Estimates, from a fitted model

Each compound, then its ML-estimated elastic constant c12 [GPa]
Ti0.03Zr0.97C0.94 (Fm-3m, #225) = 99
Sb2.81As1.19 = 29.5
Ni7Pb2 = 118
P63/mmc Ru0.59Pt0.41 = 206
ScAsO4 (scandium arsenate) = 72
InAu = 78
Ba2O = 11.8
SrTi0.2Sn0.8O3 = 98
PtAu4 = 173
CsKBaLiF5 = 19.7
ZrSi3 = 72
Ho6Hf6Mo2O25 = 113
Mg2Sb2O7 (Fd-3m, #227) = 117
Co0.4Ni0.6 = 130
Mo3Sb4.78Te2.22 = 70
Tb4NdNbO10 = 95
TmY6Se6 = 25.0
Ti0.75Co1.25 = 146
CaMn4Sn4 = 24.2
Sm4Ho4Co2Ge7 = 53
CrCoPt = 143
AuI3 (gold triiodide) = 9.7
GaN0.85Sn0.15 = 101
Bi2Se2O = 70